amorphous SiO2/HfO2 with an oxide layer of 50% Pm and 50% C, at 3.6×10¹⁴ cations/cm²; ML-DFT-r2SCAN (remark: a learned potential made the glass; this method failed a lab check; the HfO2 is largely crystalline); shift in threshold voltage -0.498 V